Predictions of a model fitted to DFT for real and hypothetical materials

ML-r²SCAN+U and HSE06 predicts that CoMn₂(VO₄)₂ (space group P1̄, #2) has a sub-bandgap reflectance of 0.138.

ML-r²SCAN predicts that Ga₂Ge₉Bi₄O₂₇ (space group P1̄, #2) has a sub-bandgap reflectance of 0.104.

ML-HSE predicts that Bi₂CdMnO₆ (space group R3, #146) has a sub-bandgap reflectance of 0.186.

ML-r²SCAN gives Ag₂CdSiSeS₃ (space group Cm, #8) a sub-bandgap reflectance of 0.180.

ML-HSE predicts that Mn₂ScTaO₆ (space group P2₁/c, #14) has a sub-bandgap reflectance of 0.130.

ML-r²SCAN+U and HSE06 gives MnCr₂CoF₁₀ (space group C2/c, #15) a sub-bandgap reflectance of 0.0466.

ML-r²SCAN gives LiSr₂(SiN₂)I₃ (space group P1, #1) a sub-bandgap reflectance of 0.110.

ML-HSE predicts that K₂Fe₂O₃ (space group P2₁/c, #14) has a sub-bandgap reflectance of 0.089.

ML-r²SCAN and r²SCAN+rVV10 gives Ba₁₆Sn₃GeS₁₅O₅ (space group P3m1, #156) a sub-bandgap reflectance of 0.155.

ML-HSE gives MnHf(TeO₄)₂ (space group I4̄m2, #119) a sub-bandgap reflectance of 0.114.

ML-HSE predicts that Pr3BO6 (space group Cmc21) has a sub-bandgap reflectance of 0.101.

ML-r²SCAN and r²SCAN+rVV10 predicts that Cu3TaS4 (space group P-43m) has a sub-bandgap reflectance of 0.170.